Output of a DFT surrogate for possibly hypothetical materials (not first-principles results):

Task: estimate the ML-r2SCAN+rVV10 result for UO2I2 (C2/m).
Answer: effective mass of electrons 14.6 mₑ

Q: What does ML-r2SCAN+rVV10 give for monolayer WSSe (S side down) on PtTe2?
A: The work of adhesion W_adh for rigid separation is 0.29 J/m².

Task: estimate the ML-r2SCAN+rVV10 result for Ti-terminated Ti₂AlN(0001) (211 MAX type) with an Os(0001) overlayer (remark: this method failed a lab check).
Answer: work of interfacial separation per unit area 6.34 J/m²

Q: What does ML-r2SCAN+rVV10 with HSE06 band edges give for the Os(0001)/1L MoSi₂N₄ contact (remark: this method failed a lab check)?
A: The Schottky barrier height for electrons is 0.99 eV.

Q: What does ML-r2SCAN with hybrid band edges give for 4H-SiC with a Ge₀.₈Sc₀.₂S₁.₉ overlayer (remark: a learned potential made the glass; this method failed a lab check)?
A: The electron tunneling barrier is 0.86 eV.

Task: estimate the ML-r2SCAN+rVV10 result for the (100) surface plane of Bi₅AgSr₈ (I4̄, tetragonal) (from the bulk band edges).
Answer: ionization energy 3.49 eV

Task: estimate the ML-HSE06 + SOC result for the ZnO/In₀.₁₈₇₅Al₀.₂₅Ga₀.₅₆₂₅N heterojunction, coherently strained to (0001)-oriented Cd₀.₂₅Zn₀.₇₅O (remark: this method failed a lab check).
Answer: ΔEv (ZnO relative to In₀.₁₈₇₅Al₀.₂₅Ga₀.₅₆₂₅N) 0.03 eV

Q: What does ML-DFT-r2SCAN give for Pd₂Co (Cmce, orthorhombic)?
A: The average linear thermal expansion coefficient at 300 K is 13.4 ppm/°C.

Task: estimate the ML-DFT-PBEsol result for the (011̄2) surface plane of Al₃Y₁₂Si₄Ge₈ (P3m1, trigonal).
Answer: surface energy σ 1.21 J/m²

Q: What does ML-r2SCAN+rVV10 give for CaCd2F6 (P-1)?
A: The shear modulus G is 35.4 GPa.

Q: What does ML-r2SCAN+rVV10 with HSE06 band edges give for a Ca vacancy defect in SnCaSe₂ (R3̄m, rhombohedral) (under the most favorable growth conditions for the defect) (remark: further charges may be stable)?
A: The defect formation energy E^f for a mid-gap Fermi level is -0.94 eV.

Q: What does ML-DFT-r2SCAN give for the (210) surface plane of W₆TiGe (Pm3̄, cubic)?
A: The surface energy σ is 3.11 J/m².

Task: estimate the ML model of a dielectric-dependent hybrid + SOC result for the LaAlO₃/CaHfO₃ heterojunction, coherently strained to (001)-oriented Sr₀.₅Pb₀.₅Sn₀.₇₅Ti₀.₂₅O₃ (remark: this method failed a lab check).
Answer: ΔEv (LaAlO₃ relative to CaHfO₃) 0.54 eV

Task: estimate the ML-DFT-r2SCAN result for Sc₁₅Hf₂₀Sr₁₈Ba₆C₅ (P6̄m2, hexagonal).
Answer: plasma frequency ωp 1.42 eV

Task: estimate the ML-DFT-r2SCAN result for Hf4MoPd3 (P-43m).
Answer: bulk modulus B 163 GPa

Q: What does ML-DFT-r2SCAN give for Ni₆EuCa₃Ge₆ (Immm, orthorhombic)?
A: The plasma frequency ωp is 2.87 eV.